Machine-learning estimates, not calculations

| formula | theory | remark | work of separation [J/m²] |
|---|---|---|---|
| Cmcm HfSi2(021) on C2/m Ga2O3(100) | ML-r2SCAN+rVV10 | this method failed a lab check: work of separation | 0.55 |
| LaTe(100)/MoP2(010) | ML-r2SCAN+rVV10 | - | 1.84 |
| CuInO2(11-20)/NdOCl(001) | ML-r2SCAN+rVV10 | - | 0.57 |
| Immm V3B4(001) on P213 PdGa(100) | ML-r2SCAN+rVV10 | - | 3.41 |
| Ru2Si(001)/CaCO3(10-14) | ML-r2SCAN+rVV10 | this method failed a lab check: work of separation | 0.85 |
| Co(0001) on GeO2(0001) (quartz structure) | ML-r2SCAN+rVV10 | this method failed a lab check: a work of adhesion's change between two substrates | 0.34 |
| Ru(10-10)/Zr3AlN(021) | ML-r2SCAN+rVV10 | - | 5.22 |
| ZrMo2(110)/NbIr(110) | ML-r2SCAN+rVV10 | - | 5.06 |
| Im-3m Mo(110) on P63/m Nb3S4(10-10) | ML-r2SCAN+rVV10 | - | 2.3 |
| Ir2P(110)/CoSn(10-10) | ML-r2SCAN+rVV10 | - | 3.3 |
| TaN(10-10) (P-62m)/Ni3C(11-23) | ML-r2SCAN+rVV10 | - | 4.22 |
| Mo3Ge(100)/Ru(0001) | ML-r2SCAN+rVV10 | - | 4.45 |
| DyH2(110)/PbSb2O6(10-11) | ML-r2SCAN+rVV10 | this method failed a lab check: work of separation | 2.49 |
| MgPd(111)/Na2O(111) | ML-r2SCAN+rVV10 | this method failed a lab check: work of separation | 1.02 |
| Re(0001)/SrCl2(111) | ML-r2SCAN+rVV10 | this method failed a lab check: work of separation | 0.62 |
| LaRh(010)/Ho(0001) | ML-r2SCAN+rVV10 | - | 1.99 |
| MnGa(001)/TiO2(101) (P4_2/mnm) | ML-r2SCAN+rVV10 | this method failed a lab check: work of separation | 2.06 |
| Cmcm ZrSi2(001) on Pnma Ba3GeO(010) | ML-r2SCAN+rVV10 | this method failed a lab check: work of separation | 1.15 |
| Pd4S(100)/MgMoN2(0001) | ML-r2SCAN+rVV10 | this method failed a lab check: work of separation | 2.99 |
| YIr2(111)/PtSn2(111) | ML-r2SCAN+rVV10 | - | 2.55 |
| Pd(111)–Nb2C(01−11) interface | ML-r2SCAN+rVV10 | this method has passed no lab check, and failed one on pairs that react | 4.26 |
| Ni2Si(001)/HfMo2(100) | ML-r2SCAN+rVV10 | - | 5.01 |
| SrS2(001)/PbS(100) | ML-r2SCAN+rVV10 | - | 0.37 |
| LiZn(100)/PbSe(100) | ML-r2SCAN+rVV10 | this method failed a lab check: work of separation | 1 |
| Ir4Si5(001)/PtGe(001) | ML-r2SCAN+rVV10 | - | 3.32 |
| AlGaAs2(001) [zincblende (100)]/AgAuF4(100) | ML-r2SCAN+rVV10 | - | 1.19 |
| Mg(0001)/CeO2(111) | ML-r2SCAN+rVV10 | this method failed a lab check: work of separation | 1.6 |
| fcc Co(110)/AlP(111)B | ML-r2SCAN+rVV10 | this method failed a lab check: work of separation | 3.29 |
| Fm-3m Ni(100) on I4/mmm Y2BiO2(103) | ML-r2SCAN+rVV10 | - | 2.16 |
| Cmcm KCuO2(110) on R-3 MgPSe3(0001) | ML-r2SCAN+rVV10 | - | 0.22 |
| Pm-3m HoTl(111) on Fm-3m ZrB12(111) | ML-r2SCAN+rVV10 | - | 3.7 |
| TiB(001)/Zn2SnO4(001) [spinel (100)] | ML-r2SCAN+rVV10 | this method failed a lab check: work of separation | 3.24 |